Estimates, from a fitted model

ML-estimated formation enthalpy [eV/atom]:
aluminum molybdate (Al2Mo3O12): -2.4
Ca2Hf3Zr2O12: -3.8
I9K2Re: -0.58
Ce0.84La0.16O1.915: -3.8
CoMo3 (Pm-3n, no. 223): 0.01
Au2MnSi: -0.16
Nd5Ho3S7O5: -3.1
Cu3NiTe2: -0.16
Fe5Ir2: -0.08
MoC: -0.19
CsAuBr4: -0.9
P2Se2O11: -1.4
Ce2CdN3: -1.3
SRh: -0.47
ErPt: -1.2
LiRb2Al3F12: -3.7
Hf5Ga2.78Sn0.22: -0.49
Ag(AuS)2: -0.07
V5Sn3: -0.18
TiRh2: -0.62
NaDyF4: -4.0
Na3Bi2 (C2/c): -0.42
CsCu2O2: -1.1
Na3GaN2: -0.33
Na3P4 (Immm): -0.45
Y6Ge3PtI8: -1.4
CuSe3: -0.08
Al4SiO4: -2.5
MnAs0.85P0.15: -0.32
Ce2BiS2: -2.0
KWS4: -0.77
TbNO4: -1.8